Approximate values: calculated results with some random noise added.

For S solute in Ru at 650 K, approximate DFT-r2SCAN gives the segregation energy at the most favourable site as -1.99 eV.
In the approximate DFT-r2SCAN description of Ti<sub>3</sub>Nb on top of a-SiO<sub>2</sub> (remark: a learned potential made the glass), the rigid work of separation is about 3.73 J/m^2.
Note that the approximate DFT-HSE06 partition energy ΔE<sub>part</sub> (in Ge relative to in Si) for a substitutional Bi impurity (Ge or Si site) at the Ge-on-Si(001) interface (1.69×10¹⁴ per cm²) is about 0.14 eV.
With the approximate DFT-r2SCAN functional, the ΔE<sub>seg</sub> (AlN bulk → interface) for Al- or Ga-site Zn at the AlN-on-GaN(0001) interface (2.85×10¹⁴ per cm²) works out to -0.27 eV.
The predicted binding energy E<sub>b</sub> for neutral defects (positive means attraction) for N on O's site next to N on O's site in α-Al2O3 (R-3c), using approximate DFT-HSE06, is about 0.8 eV.
At the approximate DFT-r2SCAN level, the ΔE<sub>seg</sub> (bulk Si → interface) for substitutional In on Ge or Si sites at the Si<sub>0.75</sub>Ge<sub>0.25</sub>/Si(110) interface (1.19×10¹⁴ per cm²) (remark: the alloy is an ordered stand-in) is -0.10 eV.
Checked the approximate r²SCAN+rVV10 with HSE06 band edges CBM of Mo<sub>0.75</sub>W<sub>0.25</sub>Se<sub>2</sub> relative to SnS for Mo0.75W0.25Se2 on SnS and got -0.83 eV.
